These calculated values have been blurred a little, so none is exact.

Within the approximate r2SCAN approximation, the segregation energy from bulk Si for H in an interfacial interstitial site of the Si₀.₅Ge₀.₅/Si(001) heterostructure (impurity sheet density 0.84×10¹⁴ cm⁻²) (remark: the alloy is an ordered stand-in) takes the value about 0.02 eV.
Note that the approximate HSE06 binding energy of the complex for neutral defects (> 0 is attractive) for the (B_Si–S_C) defect complex in 4H-silicon carbide is about 4.4 eV.
The approximate r2SCAN with hybrid band edges prediction for the conduction band offset (CBO, La₁O₁.₂₉N₀.₁₄ relative to InP) of the InP/a-LaO₁.₂₉N₀.₁₄ interface (remark: a learned potential made the glass; this method failed its lab check) is about 2.1 eV.
Approximate HSE06 3D migration barrier for N migration by the interstitial mechanism in ZrSiO4 (I41/amd, zircon-type, charge -3): about 1.69 eV.
The table lists the approximate r2SCAN+rVV10 work of separation for rhombohedral Bi₂Te₃(0001) covered by trigonal Pr₂O₂S(0001) as 0.2 J/m2.
Here the metastable E(+/0) - E_VBM for the (P_Si–P_Si) defect complex in disilicon dinitride oxide (Si₂N₂O) (Cmc2₁, #36) is given by approximate r2SCAN as 2.69 eV.
The binding energy of the complex for neutral defects (> 0 is attractive) for the (Cl_O–Ga_Zn) defect complex in zincite (zinc oxide), according to approximate HSE06, is -0.9 eV.
Based on approximate r2SCAN, the ΔG_seg at grain boundaries for Ir dissolved in Al at 850 K is estimated at about -0.5 eV.
Within the approximate HSE06 approximation, the binding energy of the complex for Fermi energy at the conduction band edge (> 0 is attractive) for the (Hᵢ–Hᵢ) defect complex in zinc-blende gallium antimonide (F4̄3m, #216) (remark: the host may rearrange around H_i(-1)) takes the value 1.4 eV.
With exchange and correlation described by approximate r2SCAN, the E(solute at interface) − E(solute in bulk GaAs) for Sb_As at the Al₀.₂₅Ga₀.₇₅As/GaAs(001) interface (impurity sheet density 0.78×10¹⁴ cm⁻²) is -0.02 eV.
Method: approximate r2SCAN+rVV10; property: work of separation; structure: L12 NbRh₃(100) covered by cubic Laves phase NdMg₂(100); value: about 3.4 J/m2.
When P on Ge's site next to Sn on Ge's site in zinc-blende SiGe (F-43m, an ordered alloy) (remark: P_Ge–Sn_Ge(+1) can rearrange into a lower defect; Sn_Ge(0) can rearrange into a lower defect) is treated with approximate HSE06, the binding energy of the complex for neutral defects (> 0 is attractive) is -0.2 eV.
We report the approximate HSE06 metastable E_CBM - E(2−/3−) for the O_N defect in sinoite (disilicon dinitride oxide) (remark: some electrons of O_N(-3) may be the host's own) as 1.00 eV.
Note that the approximate r2SCAN+rVV10 work of separation for Fm-3m MgS(100) on Pbam Bi2Al4O9(001) is about 0.30 J/m2.
Evaluating the diffusivity activation energy E_A for Vac_Rh-mediated Mg_Rh diffusion in fcc rhodium with approximate r2SCAN gives 3.7 eV.
